These calculated values have been blurred a little, so none is exact.

Q: What is the approximate HSE06 + SOC change in electron Schottky barrier height for As substituting for Si in atomic layer 2 of the interface between amorphous Ti0.50Si0.50 and Si (site 4, coordinated by 1 Ti and 4 Si, sample 15)? A: -0.3 eV.
When Sn dissolved in Ag at 500 K is treated with approximate DFT-r2SCAN, the free energy change per solute atom on segregation from the bulk to grain boundaries is about -0.07 eV.
For the E_b (N_{As}^{0} + Sn_{Ga}^{1+} → (N_{As}–Sn_{Ga})^{1+}, positive means attraction) of N on As's site next to Sn on Ga's site in zinc-blende GaAs (F-43m), approximate DFT-r2SCAN yields -0.1 eV.
Approximate DFT-r2SCAN predicts the segregation energy relative to bulk germanium for Ga in place of Ge or Si at the interface of Ge on Si0.25Ge0.75(001) (1.59×10¹⁴ per cm²) (remark: the alloy is an ordered stand-in) to be about 0.0 eV.
For the interface separation energy of a cubic SrPd2(110)/tetragonal titanium hydride (112) stack, approximate r²SCAN+rVV10 yields about 2.64 J/m^2.
Within the approximate DFT-HSE06 approximation, the migration barrier along [0 0 1] for lithium diffusing interstitially in AlN (P63mc, wurtzite, q=+1) takes the value about 1.85 eV.
Evaluating the grain boundary segregation energy for the lowest-energy site for Mn dissolved in Au at 750 K with approximate DFT-r2SCAN gives about -0.13 eV.
In this work, the hole injection barrier for the SiGe(100)–vanadium tetraphosphide interface (remark: this method failed its lab check) at the approximate r²SCAN with HSE06 band edges level is about -0.05 eV.
Approximate DFT-r2SCAN | interstitial Li at the GaAs/Ge(001) interface (sheet concentration of 1.55×10¹⁴ atoms/cm²) | energy of an interstitial in Ge away from the interface, relative to the main interface site | 0.13 eV
Evaluating the ΔE_c (second layer relative to the first layer) for PbHf0.25Sn0.75O3/SrZrO3 on BaSnO3(001) (remark: this method failed a lab check: barrier for electrons) with approximate dielectric-dependent hybrid + SOC gives about 1.3 eV.
As for a Mo0.25W0.75S2/HfSSe heterobilayer (remark: this method failed a lab check: barrier for holes), the ΔE_v (bottom layer relative to the top layer) with approximate r²SCAN+rVV10 with HSE06 band edges comes out at -0.1 eV.
For reference, the approximate PBE0 metastable (1-/2-) charge transition level above the VBM for a complex of a fluorine interstitial defect and a scandium atom occupying a zirconium lattice site (F_{i}–Sc_{Zr}) in monoclinic ZrO2 (remark: Sc_Zr–F_i can rearrange into a lower defect) is 2.04 eV.
In this work, the E_b (E_F at the VBM, positive means attraction) for a complex of a substitutional tellurium atom and a substitutional platinum atom (TeSi–PtSi) in c-Si at the approximate DFT-HSE06 level is about 0.26 eV.
This section concerns the interface of Si0.25Ge0.75 with Ge0.9375Sn0.0625 on Si0.25Ge0.75(001), whose ΔE_v (first layer relative to the second layer) in approximate HSE06 + SOC is -0.58 eV.
This section concerns rhombohedral La4Ti3O12(10-14) on top of orthorhombic barium titanate (100), whose ΔE_c (film relative to the substrate) in approximate r²SCAN+rVV10 with HSE06 band edges is 1.04 eV.
With exchange and correlation described by approximate r²SCAN+rVV10 with HSE06 band edges, the ΔE_c (film relative to the substrate) for tetragonal manganese dioxide (100) on top of α-Mg3Sb2(10-11) is -0.20 eV.
The (2+/0) charge transition level above the VBM that approximate DFT-HSE06 assigns to a complex of a lanthanum atom occupying an aluminum lattice site and a carbon atom occupying an oxygen lattice site (LaAl–CO) in α-Al2O3 (R-3c) (remark: the host may rearrange around C_O–La_Al(+2)) is 3.8 eV.
